None of the values below was calculated or measured; each is a machine-learned estimate of what the named method would yield. Some random noise has been added.

ML-predicted r2SCAN+rVV10 predicts the relaxed separation energy per unit area for an overlayer of W (110) on N-terminated ε-TaN-structured TaN (112̄1) with 10.7 atoms of chlorine per square nanometre at the buried interface (remark: this method has passed no lab check, and failed one on pairs that react) to be about 1.0 J/m2.
The entry for Ru (0001) deposited over silicon impurities at 4.2e14 cm⁻² on LiAlO₂ (100) (remark: not checked against measurements) records the ML-predicted r²SCAN work of separation after relaxation as 0.7 J/m2.
Modelling Cu₃Au (111) on tetragonal zirconia-structured ZrO₂ (101) with fluorine at 5.9 atoms per nm² between them (remark: not checked against measurements) with ML-predicted r²SCAN, one finds that the work of separation is 1.0 J/m2.
As for the Cu (111)/TaN-terminated ε-TaN-structured TaN (112̄1) interface with sulfur at a dose of 7.1e14 cm^-2 (remark: this method has passed no lab check, and failed one on pairs that react), the work of adhesion (energy per area to part the interface into relaxed surfaces, leaving the impurity where the energy is lower) with ML-predicted r2SCAN+rVV10 comes out at about 1.58 J/m2.
The value we adopt for the ML-predicted r²SCAN relaxed work of adhesion of Pd (001) bonded to YTaO₄ (010) with 11.2 oxygen atoms per square nanometre in between (remark: not checked against measurements) is 0.21 J/m2.
Note that the ML-predicted r2SCAN+rVV10 impurity-modified work of separation for the In (101)/ZrC (001) interface after the addition of nitrogen at a coverage of 1.00 ML (remark: this method has passed no lab check, and failed one on pairs that react) is 0.8 J/m2.
Within ML-predicted r2SCAN+rVV10, the work of separation for the W (110)-on-rock salt-structured TaN (001) interface carrying 2.1e14 atoms/cm² of nitrogen (remark: this method has passed no lab check, and failed one on pairs that react) comes to about 3.74 J/m2.
